Approximate values from a learned model for possibly hypothetical materials

When CrHfO3 in P1 is calculated with ML-r2SCAN+U and HSE06, the largest harvesting figure is 6.62 GPa.